Estimates from a network trained on simulations for materials that may not exist:

According to ML-r2SCAN, SrNpSi4Ru3 (P21/c) has a ΔHf of -0.71 eV atom⁻¹.
According to ML-r²SCAN+rVV10, La4CoPTe2 (P2/m) has a ΔHf of -1.34 eV atom⁻¹.